Machine-learning estimates, not calculations

We ran estimated HSE06 on the In_Hf-F_O complex in o-hafnium oxide (Pca21, #29) and found that its binding energy Eb for neutral defects (energy released on pairing) is 5.48 eV.

We ran estimated HSE06 on the H_i-Cd_Al complex in aluminum nitride and found that its binding energy Eb for (Cd_Al-H_i)[2−] from Cd_Al[1−] + H_i[1−] (energy released on pairing) is -0.34 eV.